Ni3GeTe5 (No. 166) by ML-r²SCAN+rVV10 => formation enthalpy -0.17 eV/atom
Cu2ZnSiS4 (010) covered by TaB2 (0001) by ML-r²SCAN+rVV10 (remark: this method failed a lab check) => W_sep 2.37 J m⁻²
(01-15)-oriented Ni3CuO6 surface (No. 146) by ML-DFT (r2SCAN) => surface energy γ 1.34 J m⁻²
β-Al1.25Ga0.75O3/β-Al1.25In0.5Ga0.25O3 on β-Al0.75In0.25GaO3(010) by an ML model of a dielectric-dependent hybrid+SOC (remark: this method failed a lab check) => conduction band offset ΔEc (positive if lower in β-Al1.25Ga0.75O3) -0.91 eV
Sn4Y3Sr2 (No. 14), paired Sn-on-Sr and Sr-on-Sn antisites, charge: 0 by ML-DFT (r2SCAN) => site-exchange energy for two neighboring atoms 3.35 eV
AlP (110)/SrMg2As2 (0001), coincidence cell 3 by ML-r²SCAN+rVV10 with HSE06 band edges => valence band offset ΔEv (positive if lower in SrMg2As2) -0.50 eV
amorphous SixTi1−xO2 (x = 0.7) on a 4H-SiC substrate by ML-r²SCAN with hybrid band edges (remark: a learned potential made the glass; this method failed a lab check) => conduction band discontinuity (Si0.7Ti0.3O2 relative to 4H-SiC) 1.18 eV
As3Zn2Al7 (No. 166) by ML-DFT (r2SCAN) => free-carrier plasma frequency 5.49 eV
NiPd3Hf2 (No. 123) by ML-DFT (r2SCAN) => bulk modulus B 176 GPa
Sc2Zr7Ge3O23 (No. 146) by ML-DFT (r2SCAN) => shear elastic modulus 80 GPa
(310)-oriented Ru4U2Sm3 surface (No. 12) by ML-DFT (r2SCAN) => work function Φ 3.23 eV
PdMgBa2 (No. 160) by ML-r²SCAN+rVV10 => free-carrier plasma frequency 2.34 eV
amorphous Ta65Se31Y4 oxynitride with 29% N by ML-DFT (r2SCAN) (remark: a learned potential made the glass) => predicted E_gap (incl. tail states) 2.40 eV
Bi3Ba7KTe3 (No. 8), 300 K by ML-DFT (r2SCAN) => isotopically pure lattice thermal conductivity 0.96 W/(m K)
(021)-oriented RhLa5Si2 surface (No. 62) by ML-DFT (r2SCAN) => H2O adsorption energy using the regularized-restored SCAN (r²SCAN) functional -0.94 eV
Ta3V on amorphous Al2O3 by ML-DFT (r2SCAN) (remark: a learned potential made the glass; this method failed a lab check) => gate electrode EWF 3.84 eV
Fm-3m CaS(100) on C2/c Nb2O5(111) by ML-r²SCAN+rVV10 with HSE06 band edges => valence band offset ΔEv (positive if lower in Nb2O5) 2.29 eV
51.9TeO2–40PbO–8.1La2O3 glass (mol%) by ML-r²SCAN with HSE06's shift (remark: a learned potential made the glass; this method failed a lab check) => predicted Tauc gap 3.43 eV
In4AlNiS8 (No. 216) by ML-r²SCAN and HSE06 => high-frequency dielectric constant ε∞ 6.71
(100)-oriented AlCoZr surface (No. 38) by ML-DFT (r2SCAN) => r2SCAN-calculated hydrogen adsorption energy ΔE_H -0.79 eV
Fe(NH3AsO3)F·H2O (No. 19) by ML-DFT (r2SCAN) => bulk modulus B 46.4 GPa
ZrUSrS6 (No. 163) by ML-HSE06 with spin-orbit coupling where it matters, averaged at 300 K, over all directions => ⟨mh*⟩ (HSE06) 1.49 mₑ
ThNa2Br8 (No. 12) by ML-r²SCAN+rVV10 => hole effective mass 2.53 mₑ
Mo3BeSr3O13 (No. 3) by ML-DFT (r2SCAN) => bulk modulus B 61 GPa
Ni3SbPd (I-4) by ML-DFT (r2SCAN) => formation enthalpy -0.08 eV/atom
Rb8Ag4AsP3 (Cm), (11-1) surface by ML-DFT (r2SCAN) => ionisation energy 2.06 eV
Zn2MoO7Se (No. 4), antisite selenium on the molybdenum sublattice, under the most favorable growth conditions for the defect by ML-r²SCAN with HSE06 band edges (remark: further charges may be stable) => energy of defect formation with the Fermi level at the gap centre 1.27 eV
Ti2MnSe4S2 (No. 9) by ML-hybrid DFT (HSE06) => predicted electronic band gap 0.03 eV
GeS2 (No. 137), antimony on the germanium site by ML-r²SCAN+rVV10 with HSE06 band edges (remark: further charges may be stable) => (0/1-) CTL above the VBM 1.35 eV
Sn24P16Al10Te50 glass by ML-r²SCAN+rVV10 (remark: a learned potential made the glass) => material density 5.29 g/cc
TiPb3O5 (No. 1) by ML-DFT (r2SCAN) => bulk modulus B 30.2 GPa
InxGa1−xN (x = 0.0625)/InN heterojunction on a (0001) GaN substrate by ML-HSE06+SOC (remark: this method failed a lab check) => valence band offset ΔEv (positive if lower in InN) -0.76 eV